Machine-learning estimates, not calculations

crystal & system & functional & reaction energy gain for Br_O(+1) + Ta_Hf(-1) → Br_O–Ta_Hf(0) [eV] \\
\hline
polar orthorhombic HfO2 & substitutional bromine on the oxygen sublattice next to tantalum at a hafnium site & ML-HSE06 & 0.79 \\